According to ML-r2SCAN, Gd3WO6Cl3 in P6_3/m, No. 176 (for T = 300 K) has an isotopically pure lattice thermal conductivity of 2.82 W/(m K). At the ML-r2SCAN level, Ca3Sr9Al4O16F4 in P422, No. 89 (for T = 300 K) shows an isotopically pure lattice thermal conductivity of 1.88 W/(m K). At the ML-r2SCAN level, CaMgSi2O6 in C2/c (at 300 K) shows an isotopically pure lattice thermal conductivity of 7.7 W/(m K). At the ML-r2SCAN level, Fr2O in Fd-3m (at 300 K) shows an isotopically pure lattice thermal conductivity of 1.12 W/(m K). At the ML-r2SCAN level, BaSn3Ge2S8 in Pc (temperature: 300) shows a mean lattice thermal conductivity with one isotope of each element at 300 K by the Boltzmann equation in r2SCAN of 0.54 W/(m K). According to ML-r2SCAN, sodium zinc antimonide (NaZnSb) in P2_1, No. 4 has a mean lattice thermal conductivity with one isotope of each element at 300 K by the Boltzmann equation in r2SCAN of 1.47 W/(m K). At the ML-r2SCAN+rVV10 level, K2ScSb3Se4 in R-3m, No. 166 shows a mean lattice thermal conductivity with one isotope of each element at 300 K by the Boltzmann equation in r2SCAN of 1.34 W/(m K). At the ML-r2SCAN level, CaCrO4 in Cmcm (at 300 K) shows an isotopically pure lattice thermal conductivity of 4.7 W/(m K).